Surrogate-model predictions

{"formula": "monoclinic Pd5B2(100)/delafossite PtCoO2(0001) interface", "xc": "ML-predicted r2SCAN+rVV10", "interfacial work of separation [J m⁻²]": 4.8}
{"formula": "bcc K(110)/tetragonal NbPd3(112) interface", "xc": "ML-predicted r2SCAN+rVV10", "interfacial work of separation [J m⁻²]": 1.3}
{"formula": "monoclinic Ba2Bi2O5(10-1)/β-PbF2(111) interface", "xc": "ML-predicted r2SCAN+rVV10", "interfacial work of separation [J m⁻²]": 0.5}
{"formula": "L12 VRh3(100)/antifluorite Na2Te(111) interface", "xc": "ML-predicted r2SCAN+rVV10", "remark": "this method failed a lab check: work of separation", "interfacial work of separation [J m⁻²]": 1}
{"formula": "bcc Nb(110)/hexagonal Yb3Si5(10-11) interface", "xc": "ML-predicted r2SCAN+rVV10", "interfacial work of separation [J m⁻²]": 3.1}
{"formula": "fcc Pt(100)/cubic MgPd(111) interface", "xc": "ML-predicted r2SCAN+rVV10", "interfacial work of separation [J m⁻²]": 3.7}
{"formula": "orthorhombic YCuS2(001)/trigonal SrMg2As2(0001) interface", "xc": "ML-predicted r2SCAN+rVV10", "interfacial work of separation [J m⁻²]": 0.7}
{"formula": "Im-3m V(110) on P3121 IrGe4(0001)", "xc": "ML-predicted r2SCAN+rVV10", "interfacial work of separation [J m⁻²]": 4}